Surrogate-model predictions

ML-hybrid DFT (HSE06) run on wurtzite aluminium nitride (P6₃mc, #186), manganese–yttrium complex (Mn_Al–Y_Al) finished: binding energy (positive if they attract) (Mn_Al(+2) + Y_Al(0) → Mn_Al–Y_Al(+2)) = 0.17 eV
ML-hybrid DFT (HSE06) run on 3C-SiC (F-43m), O on C's site next to interstitial Li finished: binding energy (positive if they attract) (O_C(0) + Li_i(+1) → O_C–Li_i(+1)) = 0.88 eV